All results below come from a machine-learned surrogate that estimates what the named method would give; none is a calculation or measurement. Some random noise has been added.

For a complex of Zn on a lattice site and the Nb interstitial (Zn_Si–Nbᵢ) in Si (silicon), the ML-estimated HSE06 binding energy (neutral defects, positive if bound) is 2.17 eV.
Here the total binding energy (neutral cluster relative to all its separate neutral parts, positive if bound) for a single ZnSnV defect in diamond-cubic germanium (Fd-3m) is given by ML-estimated HSE06 as 2.2 eV.
Entry for a pair made of a substitutional selenium impurity and a hafnium interstitial in diamond cubic silicon (Fd3̄m): ML-estimated HSE06 binding energy E_b (neutral defects, positive = bound) = about 1.1 eV.
In the case of a complex of a hydrogen-on-germanium substitution and a cadmium-on-silicon substitution in zinc-blende Si0.5Ge0.5 (F-43m, cubic, compositionally ordered alloy), the pair binding energy (neutral defects, energy released on pairing) from ML-estimated HSE06 is 2.1 eV.
As for a vacancy decorated with three C on adjacent substitutional sites in diamond cubic Si (Fd-3m) after capturing an interstitial W atom, the neutral-interstitial binding energy with ML-estimated HSE06 comes out at 3.48 eV.
According to ML-estimated HSE06, the binding energy Eb for neutral defects (positive means attraction) for Nb on Si's site next to Sc on Ge's site in zinc-blende SiGe (F-43m, an ordered alloy) equals 2.8 eV.
In the ML-estimated HSE06 description of the dopant-decorated vacancy Si2N2V in α-Ge, the total association energy (energy released when the vacancy and all dopants come together, all species neutral) is about 3.17 eV.
Going by ML-estimated HSE06, the pairing energy for neutral pair from neutral constituents (> 0 is attractive) for a Cl interstitial paired with a vanadium interstitial in Si (elemental silicon) should be 0.2 eV.
The ML-estimated HSE06 number for the binding energy of the added interstitial of one Al atom in an interstitial position trapped by a vacancy whose nearest neighbours include one S in diamond-cubic Ge (remark: all defects neutral) is about 5.0 eV.
The ML-estimated HSE06 functional places the interstitial detachment energy (cost of moving the added interstitial far from the cluster, all species neutral) for the Ta_i defect held at the SV cluster in Si at 2.9 eV.
Using ML-estimated HSE06, we find that the cluster binding energy (isolated neutral vacancy and dopants minus the neutral cluster) for a vacant site bordered by two Sn and two Mg in substitutional positions in diamond cubic silicon is 5.2 eV.
The value we adopt for the ML-estimated HSE06 binding energy of the complex (energy cost of separating the pair) for neutral pair from neutral constituents of the Ca-Ni pair (Ca_Si–Ni_i) in diamond cubic silicon is about 2.0 eV.
The ML-estimated HSE06 number for the incremental interstitial binding energy of the dopant-decorated vacancy SnV in diamond cubic elemental silicon (Fd-3m, No. 227) with a single Co interstitial attached (remark: all defects neutral) is about 2.86 eV.
We report the ML-estimated HSE06 total complex binding energy (summed formation energies of the neutral constituents minus that of the neutral cluster) for the dopant-decorated vacancy N2MgV in α-Ge as 4.7 eV.
If ML-estimated HSE06 is used for the complex formed when a single Fe interstitial joins a monovacancy with one Bi substituted in its first shell in Ge, the resulting trap binding energy (last interstitial only, all species neutral, positive if trapped) is about 2.91 eV.
The ML-estimated HSE06 overall binding energy for the vacancy-dopant cluster GeAlV in diamond cubic Si (Fd-3m) (remark: all defects neutral) is 1.83 eV.
Entry for a Na–Sc defect pair (NaGe–ScSi) in zinc-blende Si0.5Ge0.5 (alloy with ordered site occupancy): ML-estimated HSE06 pairing energy (neutral pair from neutral constituents, energy released on pairing) = 2.8 eV.
